Throughout this document, values are a machine-learned model's estimates of what the named functional would produce, not calculations or measurements. Some random noise has been added.

The ML-predicted r2SCAN prediction for the segregation energy (dopant energy at the best interface site minus that inside the semiconductor) of the Co_i defect at the NiGa/Si(001) interface (remark: an idealized interface) is -2.0 eV.
The value we adopt for the ML-predicted HSE06 pair binding energy of Pt occupying one Mo site as a nearest neighbour of a vacancy on the Mo sublattice in bulk 2H-MoS2 (remark: all defects neutral) is 0.5 eV.
Entry for the Cr(110)/CaF2(111) (fluorite structure) boundary decorated with an amount of N equivalent to 3/4 ML (remark: this method failed a lab check: a work of adhesion's change between two substrates): ML-predicted r2SCAN+rVV10 impurity-modified work of separation = about 0.3 J/m2.
The short answer is that the ML-predicted r2SCAN relaxed work of adhesion for Hf(0001) on ZrO2(210) (polar orthorhombic hafnia structure) with Mg at a coverage of 0.58 ML trapped beneath the film (remark: not checked against measurements) is 1.8 J/m².
